Approximate values: calculated results with some random noise added.

Method: approximate HSE06 + SOC; property: conduction band offset ΔEc (positive if lower in ZnS₀.₆₂₅Te₀.₃₇₅); structure: the ZnS₀.₆₂₅Te₀.₃₇₅–MgS heterointerface, (001) orientation, at the in-plane lattice constant of ZnSe; value: 0.26 eV.
At the approximate r²SCAN level, the bulk-to-interface segregation energy ΔE_seg (In₀.₅Ga₀.₅P bulk reference) for Zn in place of Al, Ga or In at the interface of In0.5Al0.5P on In0.5Ga0.5P(001) (1.55×10¹⁴ per cm²) is 0.07 eV.
Approximate r²SCAN predicts the dopant energy in bulk Ge relative to bulk Si₀.₂₅Ge₀.₇₅ for Te_Ge or Te_Si at the Ge/Si₀.₂₅Ge₀.₇₅(001) heterointerface (1.59×10¹⁴ per cm²) (remark: the alloy is an ordered stand-in) to be about 0.0 eV.
For a C substitutional on N neighboring a Be substitutional on B in h-BN (P6₃/mmc, no. 194), the (0/1−) charge transition level above the VBM at the approximate PBE0 level of theory is 2.2 eV.
As for InP/MgSe0.9375Te0.0625 on InP(110) (remark: this method failed a lab check: barrier for electrons), the conduction band offset ΔEc (positive if lower in InP) with approximate HSE06 + SOC comes out at 0.67 eV.
For the In₀.₆₈₇₅Al₀.₃₁₂₅P–In₀.₃₇₅Ga₀.₆₂₅As heterointerface, (110) orientation, at the in-plane lattice constant of InP, we find the approximate HSE06 + SOC conduction band offset ΔEc (positive if lower in In₀.₆₈₇₅Al₀.₃₁₂₅P) to be -0.5 eV.
Estimated free energy of solute segregation to grain boundaries for C solute in Ru at 400 K (approximate r²SCAN): -1.18 eV.
Checked the approximate r²SCAN+rVV10 with HSE06 band edges valence band offset ΔEv (positive if lower in AlOCl) for a vertical AlOCl/SnS heterostructure of monolayers (remark: this method failed a lab check: barrier for holes) and got about 4.01 eV.
